Formula & Space group & Method & Remark & Gap slope with pressure [meV/GPa] \\
\hline
RbSmO$_2$ & P6$_3$/mmc & ML-DFT (r2SCAN) & 4f levels left out & 7 \\
Ba$_4$TeO$_3$ & Cmmm & ML-r²SCAN+rVV10 & - & -27 \\
ordered K$_{0.25}$Na$_{0.75}$LiHfO$_3$ & C2/c & ML-DFT (r2SCAN) & - & 17 \\
SrTa2N4 & Cc & ML-DFT (r2SCAN) & - & -15 \\